Estimates, from a fitted model

For each compound: ML-estimated θ_D [kelvins]; ML-estimated formation enthalpy [eV per atom]; ML-estimated elastic modulus E [GPa]
NCrGe3 = 363, -0.11, 138
Yb2Cs2MnCl2O6 = 216, -2.60, 46.5
Ca3Cr2(MnO4)3 (space group Ia-3d) = 559, -2.56, 172
Zn3Bi2 = 158, -0.02, 40.1
NCl5 = 162, 0.12, 11.1
Y3Os = 220, -0.26, 77
MnGaVO6 = 492, -2.13, 136
NiV2 = 437, -0.12, 194
Ho2GaGe2 = 269, -0.79, 108
Cr0.9Fe0.1 = 571, 0.07, 282
In4CoAu2 = 183, -0.17, 80
Mo5Si1.52P1.48 = 394, -0.44, 285
Mg2ZrNiPd3As4 = 270, -0.69, 113
KAgZrSe3 = 187, -1.21, 45.1
ScV2C4 (space group I4/mmm) = 731, -0.47, 317
ScSi0.96Ge0.04Ir = 390, -1.15, 240
Si0.03Ge0.97O = 344, -1.42, 65
LaCu0.1SnAu0.9 = 229, -0.84, 90
FeS0.67Se0.33 (space group P4/nmm) = 241, -0.48, 58
K(RhSe)2 = 199, -0.60, 50
In3Ir4Ge4 = 260, -0.34, 161
Nd2Fe2Sn = 235, -0.37, 80
Er2FeGa8 = 312, -0.43, 127
Na3Se4Hg2 (space group Pnma) = 165, -0.77, 31.0
LaSi2As2 = 326, -0.71, 111
Co7.9As1.1S8 = 411, -0.52, 151
NiSb2I2O11 = 333, -0.95, 102
CaCu3Os4O12 (space group Im-3) = 443, -1.23, 205
ScRhSn = 310, -0.93, 141
Ti2OsPt = 351, -0.76, 251
Na0.86Ca0.14Cu3Ru4O12 = 532, -1.15, 212
GdRe2SiC = 319, -0.49, 237